Values estimated by a neural network for possibly hypothetical materials (not first-principles results).

Calculations on HfCoLiS₄ in Cm with ML-r²SCAN yield an energy separation to the next conduction band of the same spin of 0.14 eV.
Calculations on cesium hexachlororhenate(IV) (Cs₂ReCl₆) in R3̄ with ML-r2SCAN+rVV10 yield an energy separation to the next conduction band of the same spin of 0.03 eV.
Calculations on Mn₃VO₈H₃ in P2₁/m with ML-r2SCAN+U yield an energy separation to the next conduction band of the same spin of 0.01 eV.
Calculations on CeSCl in P2₁/c with ML-r2SCAN+rVV10 yield an energy separation to the next conduction band of the same spin of 0.00 eV.